Estimates, from a fitted model

Columns: ML-estimated hardness [GPa]; ML-estimated total thermal conductivity [W/(m K)]; ML-estimated enthalpy of formation [eV/atom]
Li6.5Sn1.6Si0.4 = 2.5 4.67 -0.38
Fe12Sb5 (R3) = 3.7 7.0 -0.03
CrFeLi = 2.0 21.6 0.09
GdSi2 = 4.3 24.0 -0.61
EuCeLiS3 (Pnma) = 2.3 1.63 -2.2
K9TbTe6 = 0.59 0.89 -1.3
EuLaCuGa3 = 3.6 9.9 -0.59
RhAsCl = 5.4 5.9 -0.70
Ti3B6Ni2 = 24 30.4 -0.9
Dy2FeS4 = 3.3 1.73 -1.8
Y3Ni4Ag4 = 4.0 29.5 -0.28
Nb8.63Co4.37 = 8 14.8 -0.13
AlRh2Pb = 4.8 29.6 -0.59
Pt5.23Rh0.77 = 0.8 53 0.01
Nb4Pd = 3.4 29.9 -0.14
SrVGe4 (Pbam) = 4.4 2.27 -0.38
Na3Nb5V2O19 = 5.9 1.80 -2.7
TbMn6 = 5.2 4.42 -0.10
MgS0.1O0.9 = 7.0 13.0 -3.0
Ta0.59W0.41C = 16 29.6 -0.45
Y(VSi)2 (I4/mmm) = 7.1 22.5 -0.67
Si3S4 = 2.3 3.97 -0.65
Ti0.62W0.38C (Fm-3m) = 35 31.8 -0.71
Yb6Pb6S17 = 1.9 1.03 -1.3